Estimated by a model fitted to DFT

compound, theory, remark, work of separation W_sep [J m⁻²]
rhombohedral Ti5Al2C3(0001)/orthorhombic PtF4(100), ML-r2SCAN+rVV10, this method failed a lab check: work of separation, 6.26
P4/mmm FePt(100) on P-3m1 Ni2In3(01-11), ML-r2SCAN+rVV10, -, 3
tetragonal V8N(100)/monoclinic Al2O3(100), ML-r2SCAN+rVV10, this method failed a lab check: work of separation, 1.52
fluorite-type PtIn2(110)/hexagonal V2AlC(10-10), ML-r2SCAN+rVV10, -, 1.63
MnP-type IrSi(011)/Na(110) interface, ML-r2SCAN+rVV10, "this method has passed no lab check, and failed one on pairs that react", 1.64
bct In(101)/hexagonal LaGa2(10-11), ML-r2SCAN+rVV10, -, 1.56
body-centered cubic Li(110)/cubic LaPb3(100), ML-r2SCAN+rVV10, -, 1.4
hexagonal Zr(0001)/hexagonal TaSi2(0001), ML-r2SCAN+rVV10, -, 4.38
cubic ZrIr3(111)/monoclinic MoO2(100), ML-r2SCAN+rVV10, -, 2.62
Fm-3m ErAs(100) on Fd-3m LaPt2(100), ML-r2SCAN+rVV10, -, 1.96
α-Ta(110)/cubic Ag2O(100), ML-r2SCAN+rVV10, this method failed a lab check: work of separation, 5.38
litharge-type PbO(001)/Rh(001) interface, ML-r2SCAN+rVV10, this method failed a lab check: a work of adhesion's change between two substrates, 1.42
B-ended aluminium diboride-type AlB2(0001)/Au(001) interface, ML-r2SCAN+rVV10, "this method has passed no lab check, and failed one on pairs that react", 2.12
Pm-3m LuPd(111) on Aea2 Si2CN4(100), ML-r2SCAN+rVV10, this method failed a lab check: work of separation, 1.87
cubic MgPd(111)/trigonal Li2ZrF6(10-10), ML-r2SCAN+rVV10, this method failed a lab check: work of separation, 0.37
hexagonal Ru(10-10)/monoclinic Pd7Se2(001), ML-r2SCAN+rVV10, -, 3.6